Output of a DFT surrogate for real and hypothetical materials (not first-principles results).

ML-r2SCAN run on monoclinic CaHfSi₂O₇ in C2, No. 5 finished: vibrational free energy (50 K) = 85.7 meV/atom
ML-r2SCAN run on hexagonal Sc₃Rh₂Sb in P6/m, No. 175 finished: permittivity at 633 nm (ε1) = 2.8